Estimated by a model fitted to DFT

ML-r2SCAN+rVV10 predicts that Pm-3m MgPd(100) on Fm-3m YN(100) (remark: this method failed a lab check: work of separation) has a work of separation W_sep of 1.71 J/m^2. ML-r2SCAN+rVV10 gives CuGaS2(101)/Ag2GeS3(100) a work of separation W_sep of 0.57 J/m^2. ML-r2SCAN+rVV10 gives tetragonal MoO2(101)/Fe(110) a work of separation W_sep of 2.79 J/m^2. ML-r2SCAN+rVV10 gives NbTe2(20-1)/Cu2CdSiS4(010) (remark: this method failed a lab check: work of separation) a work of separation W_sep of 0.36 J/m^2. ML-r2SCAN+rVV10 gives Cr(110)/NbO(110) a work of separation W_sep of 2.23 J/m^2. ML-r2SCAN+rVV10 gives Ni3Si(110)/BaS(100) (remark: this method failed a lab check: work of separation) a work of separation W_sep of 1.47 J/m^2. ML-r2SCAN+rVV10 gives ZrTe3(001)/SiS2(010) (remark: this method failed a lab check: work of separation) a work of separation W_sep of 0.2 J/m^2. ML-r2SCAN+rVV10 gives ZrRh3(100)/Cu3Au(110) a work of separation W_sep of 3.87 J/m^2. ML-r2SCAN+rVV10 gives Ru5Si3(100)/Co2FeSi(100) a work of separation W_sep of 4.94 J/m^2. ML-r2SCAN+rVV10 gives Fm-3m Ag(110) on R3m BaTiO3(11-20) (remark: this method failed a lab check: work of separation) a work of separation W_sep of 0.88 J/m^2. ML-r2SCAN+rVV10 predicts that Im-3m Mo(110) on P4/mmm Ba2Nb5O9(001) has a work of separation W_sep of 1.89 J/m^2. ML-r2SCAN+rVV10 gives ZnCr2O4(100)/AlInP2(001) [zincblende (100)] a work of separation W_sep of 2.19 J/m^2. ML-r2SCAN+rVV10 gives the interface between RuAl(110) and SrMoO4(112) (scheelite structure) (remark: this method failed a lab check: a work of adhesion's change between two substrates) a work of separation W_sep of 0.82 J/m^2. ML-r2SCAN+rVV10 gives TiAl(101)/ScRh3(100) a work of separation W_sep of 5.26 J/m^2. ML-r2SCAN+rVV10 gives Fm-3m Cu(110) on I4/mmm Ba2ZrS4(001) (remark: this method failed a lab check: work of separation) a work of separation W_sep of 1.21 J/m^2. ML-r2SCAN+rVV10 predicts that the interface between Ga(010) and ZrO2(111) (baddeleyite structure) (remark: this method failed a lab check: a work of adhesion's change between two substrates) has a work of separation W_sep of 0.69 J/m^2. ML-r2SCAN+rVV10 gives Pnma Ca2GeO4(010) on I-42d CuAlS2(110) a work of separation W_sep of 1.18 J/m^2. ML-r2SCAN+rVV10 gives TiSi(210)/V2MoO8(010) (remark: this method failed a lab check: work of separation) a work of separation W_sep of 2.07 J/m^2. ML-r2SCAN+rVV10 gives TaS2(0001)/FeNi3(111) a work of separation W_sep of 2.01 J/m^2. ML-r2SCAN+rVV10 gives P63/mmc AlTi4N3(0001) on Pca21 PtGeSe(010) (remark: this method failed a lab check: work of separation) a work of separation W_sep of 3.25 J/m^2. ML-r2SCAN+rVV10 predicts that Ba2SnO4(001)/PbS(110) has a work of separation W_sep of 0.54 J/m^2. ML-r2SCAN+rVV10 gives Fm-3m YB12(100) on Fm-3m Al(100) a work of separation W_sep of 3 J/m^2. ML-r2SCAN+rVV10 gives Pm-3m TiRe(110) on I41/amd Sn(100) a work of separation W_sep of 3.51 J/m^2. ML-r2SCAN+rVV10 gives TmMg(100)/TmTl(111) a work of separation W_sep of 2.25 J/m^2. ML-r2SCAN+rVV10 predicts that Sn(100)/TaN(10-10) [P-6m2] has a work of separation W_sep of 1.03 J/m^2. ML-r2SCAN+rVV10 predicts that Mg(0001) on Ta2Si(101) (CuAl2 structure) (remark: this method has passed no lab check, and failed one on pairs that react) has a work of separation W_sep of 2.22 J/m^2. ML-r2SCAN+rVV10 predicts that NiSb2(010)/ZrTe(10-11) has a work of separation W_sep of 2.1 J/m^2. ML-r2SCAN+rVV10 gives hexagonal CdSe(11-20)/Nd2O3(01-11) a work of separation W_sep of 0.55 J/m^2. ML-r2SCAN+rVV10 gives LuRh2(111)/Cr3Si(111) a work of separation W_sep of 4.86 J/m^2. ML-r2SCAN+rVV10 predicts that RbIO3(11-20)/CrSi2(10-10) has a work of separation W_sep of 2.89 J/m^2. ML-r2SCAN+rVV10 gives Si(100)/Sr3Ti2O7(001) a work of separation W_sep of 2.16 J/m^2. ML-r2SCAN+rVV10 gives Pnma LaInO3(100) on I-42d AgGaSe2(110) a work of separation W_sep of 1.11 J/m^2.